A machine-learned model estimated all of the following values to approximate the stated functional; they are not calculations or measurements. Some random noise has been added.

For Cu(001) in contact with TiSi-ended Ti5Si3(0001) (Mn5Si3 structure) across an interface containing H at 1/3 monolayer coverage (remark: this method has passed no lab check, and failed one on pairs that react), the work of separation (relaxed separated slabs minus the joined interface, per unit area, with the impurity on its preferred side) expected from ML-predicted r2SCAN+rVV10 is 2.75 J/m2.
Modelling the Ir(111)/Sr-ended orthorhombic perovskite-type SrHfO3(010) boundary decorated with 8.0e14 atoms/cm² of S (remark: this method failed a lab check: a work of adhesion's change between two substrates) with ML-predicted r2SCAN+rVV10, one finds that the separation energy per unit area (after relaxation, impurity kept on the side that minimizes the energy) is 0.70 J/m².
Question: For TaN-ended TaN(10-11) (tungsten carbide structure) covered first with B at a dose of 4.9e14 cm^-2 and then with Bi(0001) (remark: this method has passed no lab check, and failed one on pairs that react), what is the work of separation after relaxation in ML-predicted r2SCAN+rVV10? Answer: 1.1 J/m².
Property: relaxed interfacial work of separation; system: the Ru(0001)/rock salt-type SrO(110) junction incorporating 7.1e14 Si atoms per square centimetre (remark: not checked against measurements); ML-predicted r2SCAN value: 2.19 J/m2.
